ML-r2SCAN with HSE06 band edges gives a hafnium interstitial (Hfᵢ) in Hf₃SnO₈ (hafnium tin oxide) (space group C222) (defect formation energy minimized over growth conditions) (remark: further charges may be stable) a formation energy (E_F = E_g/2) of 2.20 eV.

ML-DFT (r2SCAN) gives BaLaCo6CuPt2 (space group P2/m) a heat of formation of -0.18 eV atom⁻¹.

ML-DFT (r2SCAN) gives intermetallic Lu₇Au₃ (space group P6₃mc) an electrical resistivity at 300 K of 182 μΩ-cm.

ML-r2SCAN+rVV10 gives the (130) surface of Ca₂PbGeTe₄ (space group Cmmm) an E_vac − E_VBM of 4.53 eV.